| Crystal | Space group | Theory | Visible transmittance T$_{vis}$ at a film thickness of 10 nm [%] |
|---|---|---|---|
| Ba2Pt5Si | I4mm | ML-r²SCAN | 26.8 |